Formula, Method, Remark, Work of separation [J/m²]
Fd-3m LaRh2(110)/P63/mmc Ru(0001), ML-r2SCAN+rVV10, this method failed a lab check, 4.0